Q: What does ML-DFT-r2SCAN give for KTeOF3 (P42/n)?
A: The electron effective mass m_n* (density of states) is 3 m_e.

Task: estimate the ML-r2SCAN+rVV10 result for Si10H17BN4O5 (P21).
Answer: electron effective mass m_n* (density of states) 4 m_e